# Estimates from a network trained on simulations (not first-principles results)

Ba4PoO6 (R-3c)
functional: ML-DFT (r2SCAN)
static permittivity: 29.7

Fe1 O48 Sb8 Sn8 Y7 (P-31c, No. 163)
functional: ML-DFT (r2SCAN)
static permittivity: 13.9

SrMoO4 (P2/c)
functional: ML-r2SCANh
static permittivity: 11.0

Sr12Ga14O33 (P1)
functional: ML-PBE0
static permittivity: 10.8

Ag1 Gd1 O4 Zn2 (I-42m, No. 121)
functional: ML-DFT (r2SCAN)
static permittivity: 13.7

As4 O21 Pb2 Sn2 W3 (P-1, No. 2)
functional: ML-DFT (r2SCAN)
static permittivity: 24.9

Te2SO7 (Pmn21)
functional: ML-r2SCAN and r2SCAN+rVV10
static permittivity: 15.4

Nb1 O5 V1 (Cc, No. 9)
functional: ML-DFT (r2SCAN)
static permittivity: 28.0

Cd4Bi6Se3O10 (I41/amd)
functional: ML-PBE0
static permittivity: 33.3

NaYbO2 (I41/amd)
functional: ML-r2SCAN and PBEsol+U
static permittivity: 14.7

V2O5 (Cm)
functional: ML-r2SCAN and r2SCAN+rVV10
static permittivity: 24.9

LiEr3HgTe2As4 (C2/m)
functional: ML-r2SCAN and r2SCAN+rVV10
static permittivity: 22.0

Mg5 O6 Pd1 (C2/m, No. 12)
functional: ML-r2SCAN+U and HSE06
static permittivity: 10.6

Ho2 O14 Se2 Te2 Zn1 (P-1, No. 2)
functional: ML-DFT (r2SCAN)
static permittivity: 10.0

K2BiTi2NbO3F12 (Cc)
functional: ML-r2SCANh
static permittivity: 15.5

Ag2BeSiO4 (Pca21)
functional: ML-DFT (r2SCAN)
static permittivity: 9.9

MgS2 (Pa-3)
functional: ML-DFT (r2SCAN)
static permittivity: 8.6

Cu1 Hg8 Mg7 O16 (C2/m, No. 12)
functional: ML-DFT (r2SCAN)
static permittivity: 9.1

Al4 Ba3 O9 (P-1, No. 2)
functional: ML-PBE0
static permittivity: 9.4

La3 N2 O1 Te2 Y1 (C2/m, No. 12)
functional: ML-r2SCAN and r2SCAN+rVV10
static permittivity: 21.3

Zn(BrO3)2 (P21)
functional: ML-DFT (r2SCAN)
static permittivity: 6.7

B1 Ca1 O5 Si1 (P21/c, No. 14)
functional: ML-r2SCAN+U, with HSE06's ε∞
static permittivity: 6.8

As2 In4 P1 Sb1 (P21/c, No. 14)
functional: ML-DFT (r2SCAN)
static permittivity: 16.9

neodymium oxytelluride (P-3m1, No. 164)
functional: ML-DFT (r2SCAN)
static permittivity: 14.9

Cd2 Eu1 I3 O19 P2 (Pmn21, No. 31)
functional: ML-PBEsol+U
static permittivity: 11.0

Cs1 F3 Mn1 (P-1, No. 2)
functional: ML-r2SCAN+U+rVV10 and HSE06
static permittivity: 8.6

SrAg2ZrF8 (I-4)
functional: ML-DFT (r2SCAN)
static permittivity: 13.4

Cd3BeS4 (P-43m)
functional: ML-DFT (r2SCAN)
static permittivity: 9.1

C6H4N2O4 (P21/c)
functional: ML-r2SCAN and HSE06
static permittivity: 4.33

Ni1 O2 Sr1 (C2/m, No. 12)
functional: ML-PBEsol+U
static permittivity: 11.7

K1 N7 P4 (Pnma, No. 62)
functional: ML-DFT (r2SCAN)
static permittivity: 8.5

Mn2 O6 Pd1 Sn1 (R3, No. 146)
functional: ML-r2SCAN+U and HSE06
static permittivity: 15.2